1. monoclinic ScNbO₄ (010) (P2/c, monoclinic): ML-r2SCAN meta-GGA valence band maximum below the vacuum level 7.38 eV
2. rhombohedral Ga₂GeAs₂ (11-20) (R3m, rhombohedral): ML-r2SCAN meta-GGA valence band maximum below the vacuum level 5.03 eV
3. orthorhombic ZnMoTeS₆ (012) (P2₁2₁2, orthorhombic): ML-r2SCAN+D4 valence band maximum below the vacuum level 5.93 eV
4. triclinic Te₂₀O₄₁ (1-10) (P1, triclinic): ML-r2SCAN+U+rVV10 valence band maximum below the vacuum level 6.18 eV